Properties predicted by machine learning (not first-principles results):

- La2Pt4MgZn3 intermetallic in P-4m2: ML-r2SCAN estimated band gap including spin-orbit coupling 0.00 eV